Approximate values from a learned model for real and hypothetical materials (not first-principles results)

compound	functional	valence offset (film less substrate) [eV]
tetragonal AlInAs2 (100) [zincblende (110)]/tetragonal ZnSiAs2 (100)	ML-r²SCAN+rVV10 with HSE06 band edges	-0.18
tetragonal ZnF2 (101)/tetragonal AlInAs2 (100) [zincblende (110)]	ML-r²SCAN+rVV10 with HSE06 band edges	-4.49